A fitted model's guesses for known or invented materials:

When the TiC(100)–1L WSe<sub>2</sub> interface is calculated with ML-r2SCAN+rVV10, the work per unit area to rigidly separate the interface is 0.43 J/m^2. When a-S<sub>0.47</sub>As<sub>0.36</sub>Ge<sub>0.13</sub>In<sub>0.04</sub> is calculated with ML-r2SCAN with HSE06's shift (remark: a learned potential made the glass; this method failed a lab check), the predicted band gap energy by the Tauc method is 1.63 eV. We ran ML-r2SCAN+rVV10 with HSE06 band edges on a PtGe(101)/Ba<sub>2</sub>OTe(001) Schottky contact (remark: this method failed a lab check) and found that its n-type Schottky barrier height is 0.89 eV. When NiGe(101)/ThTe(100) is calculated with ML-r2SCAN+rVV10 (remark: this method failed a lab check), the ideal work of separation is 3.63 J/m^2.